# Machine-learning estimates (not simulated directly)

crystal	symmetry	system	method	result
Al2BLi3O12Si3	R-3, no. 148	-	ML-r2SCAN	mean lattice thermal conductivity with one isotope of each element at 300 K by the Boltzmann equation in r2SCAN 7.9 W/(m K)
CeO6Te2	P2_1/c, no. 14	temperature: 300	ML-r2SCAN	mean lattice thermal conductivity with one isotope of each element at 300 K by the Boltzmann equation in r2SCAN 2.01 W/(m K)
H6Mg2W	Fm-3m, no. 225	300 K	ML-r2SCAN	isotopically pure lattice thermal conductivity 6.1 W/(m K)
HgMgP4Sn2	I-4, no. 82	-	ML-r²SCAN+rVV10	mean lattice thermal conductivity with one isotope of each element at 300 K by the Boltzmann equation in r2SCAN 4.5 W/(m K)
FeO24P6SiTi3	C2/c, no. 15	300 K	ML-r²SCAN+U	isotopically pure lattice thermal conductivity 2.15 W/(m K)
Bi3AsTe6	Pm	at 300 K	ML-r2SCAN	isotopically pure lattice thermal conductivity 0.83 W/(m K)
In2MgP4Si	I-42m, no. 121	temperature: 300	ML-r²SCAN+rVV10	mean lattice thermal conductivity with one isotope of each element at 300 K by the Boltzmann equation in r2SCAN 21.8 W/(m K)
AlInS2Se	Cmc2_1, no. 36	300 K	ML-r²SCAN+rVV10	isotopically pure lattice thermal conductivity 4.7 W/(m K)